1. F3 Nd1 O3 Pr2 (P31c), antisite O on the F sublattice: ML-DD-RSH-CAM (remark: further charges may be stable; 4f levels left out) transition level ε(0/-) measured from the VBM 2.1 eV
2. intermetallic IrNi (Pm$\bar{3}$m), neutral missing Ir atom, iridium chemical potential at its upper limit: ML-r2SCAN formation enthalpy 1.3 eV
3. lead gallium aluminum oxide PbGa$_2$Al$_2$O$_7$ (C2/c): ML-r2SCAN (remark: without LO-TO splitting) ω$_{max}$(Γ) 914 cm^-1
4. Sr5Ge3 (P4/ncc), Sr migration by the vacancy mechanism, path: the easiest: ML-r2SCAN on a learned potential's paths E$_{mig}$ 0.5 eV
5. intermetallic CaPt (Cmcm), (111) facet: ML-r2SCAN WF 3.6 eV
6. S$_{56}$Si$_{12}$Te$_{32}$ glass: ML-r2SCAN+rVV10 (remark: a learned potential made the glass) Young's modulus 15 GPa
7. Tl(10$\bar{1}$0) contact to ML BiOI: ML-r2SCAN+rVV10 unrelaxed W$_{sep}$ 0.3 J m⁻²
8. cubic BaSnO$_3$(110) covered by orthorhombic perovskite CaMnO$_3$(100): ML-r2SCAN+rVV10 with HSE06 band edges valence band offset E$_v$(CaMnO$_3$) − E$_v$(BaSnO$_3$) 0.3 eV
9. WPt12Ga3 (R-3m): ML-r2SCAN modulus of elasticity in shear 77 GPa
10. CoZn$_{13}$ on top of Si(001), with Ga segregation: ML-r2SCAN with HSE06 band edges (remark: this method failed a lab check) Schottky barrier height for electrons 0.6 eV
11. intermetallic Ru$_5$CuIn$_2$ (Pbam): ML-revTPSS predicted bandgap energy 0.0 eV
12. titanium platinum indium antimonide Ti$_3$Pt$_4$In$_2$Sb$_2$ (I$\bar{4}$2m): ML-r2SCAN (remark: without LO-TO splitting) ω$_{max}$(Γ) 262 cm^-1
13. Co6 Ge3 Pd2 Pt3 (I4/m): ML-r2SCAN room-temperature resistivity 25 μΩ-cm
14. polar orthorhombic hafnia-structured ZrO$_2$(100)/Zr(0001) interface: ML-r2SCAN+rVV10 with HSE06 band edges Schottky barrier height for electrons 1.1 eV
15. Zn(0001) contact to ML PbI$_2$: ML-r2SCAN+rVV10 with HSE06 band edges (remark: this method failed a lab check) Schottky barrier height for electrons 0.0 eV
16. amorphous Ag21Ge66Sb13: ML-r2SCAN+rVV10 (remark: a learned potential made the glass) Young's modulus 61 GPa